1. amorphous B46Si42Fe12 oxynitride with 50% N: ML-r2SCAN with HSE06's shift (remark: a learned potential made the glass; this method failed a lab check) n(633 nm) 1.764
2. glassy 52.3HfO2·33.8BaO·11.3SiO2·2.6Ta2O5: ML-r2SCAN with HSE06's shift (remark: a learned potential made the glass; this method failed a lab check) n(633 nm) 1.894
3. glassy 51La2O3·27Ga2O3·22Y2O3: ML-r2SCAN with HSE06's shift (remark: a learned potential made the glass; this method failed a lab check) n(633 nm) 2.008
4. glassy Al0.45Hf0.33Si0.22O0.833N0.628: ML-r2SCAN with HSE06's shift (remark: a learned potential made the glass; this method failed a lab check) n(633 nm) 2.043
5. glassy 56La2O3·41Ta2O5·3Al2O3: ML-r2SCAN with HSE06's shift (remark: a learned potential made the glass; this method failed a lab check) n(633 nm) 2.056
6. glassy 55Al2O3·45Bi2O3: ML-r2SCAN with HSE06's shift (remark: a learned potential made the glass; this method failed a lab check) n(633 nm) 2.087
7. glassy 79.6Ta2O5·14.8BaO·5.6La2O3: ML-r2SCAN with HSE06's shift (remark: a learned potential made the glass; this method failed a lab check) n(633 nm) 2.069
8. glassy 59.3HfO2·23.5Al2O3·17.3TeO2: ML-r2SCAN with HSE06's shift (remark: a learned potential made the glass; this method failed a lab check) n(633 nm) 1.975